Machine-learning estimates, not calculations

* Zr(0001)/Mo5Si3(101) interface: ML-predicted r²SCAN+rVV10 work of separation 4.29 J/m²
* YGe(001)/BaAu2P4(001) interface: ML-predicted r²SCAN+rVV10 (remark: this method failed a lab check: work of separation) work of separation 1.85 J/m²
* Ag2SO4(001)/CsS(010) interface: ML-predicted r²SCAN+rVV10 work of separation 0.75 J/m²
* Fddd TiSi2(001) on F-43m CuI(111)A: ML-predicted r²SCAN+rVV10 (remark: this method failed a lab check: work of separation) work of separation 1.11 J/m²
* F-43m NbRuSb(100) on Fm-3m SnF3(100): ML-predicted r²SCAN+rVV10 work of separation 1.15 J/m²
* WTe2(001)/NiSi(011) interface: ML-predicted r²SCAN+rVV10 work of separation 0.65 J/m²
* Ag(111)/NdB6(111) interface: ML-predicted r²SCAN+rVV10 work of separation 1.55 J/m²
* Im-3m Ta(110) on Fd-3m YNi2(111): ML-predicted r²SCAN+rVV10 work of separation 3.45 J/m²